Estimates, from a fitted model

Columns: ML-estimated elastic stiffness constant C44 [GPa]; ML-estimated average atomic volume [Å³]; ML-estimated bulk modulus B [GPa]; ML-estimated formation energy [eV atom⁻¹]; ML-estimated θ_D [K]
NiGeO₂ is 46 12.5 61 -1.35 375
Fe0.2358Mn0.7072O is 59 11.0 142 -1.90 458
Mn2.43Fe0.47Ca0.12In0.03Al1.95Si3O12 is 100 9.8 178 -2.92 720
SmSi₆Fe₄Mn₉ is 100 12.9 149 -0.37 527
TaAgPd (Fm-3m, no. 225) is 80 16.1 182 -0.12 281
K₄Ca₃PF₁₅ is 13 15.1 39.7 -3.58 323
BaRbH₃ is 9 23 17.2 -0.47 218
Nb₀.₈₄Mo₀.₁₆ is 28 17.6 181 -0.05 288
VSi is 130 13.2 176 -0.52 651
Re₀.₉₄Os₀.₀₆ is 180 14.6 379 -0.06 412
Hg₂RuO₄ is 19 15.5 74 -0.85 199
Ti3Si (Pm-3n) is 65 15.8 125 -0.51 421
Nb₀.₁₈Pt₀.₈₂ is 120 15.3 262 -0.45 274
Fe₀.₈₆Ni₀.₁₄ is 110 11.9 147 0.00 426
Bi₀.₆Sb₀.₄ (R-3m, no. 166) is 20 34 35.9 -0.03 145
Ni₀.₉₄Co₀.₀₆C₀.₉₁ is 100 8.9 217 0.13 524
Sr(NaO)₂ is 45 15.2 66 -2.15 462
Mg₁₃Ag₄₁ is 52 17.3 88 -0.11 222
Mo₃P₇ is 140 14.7 206 -0.52 633
Be₀.₄B₀.₆ is 160 7.6 179 -0.17 1292
Sc0.96Zr0.04 is 30 25 57 -0.14 342
Eu₀.₀₆Sr₀.₉₄ is 10 55 12.2 -0.01 136
Ir3Ge is 100 14.1 303 -0.18 276
Mo₃Sb₆.₃₃Te₀.₆₇ is 69 22 113 -0.14 283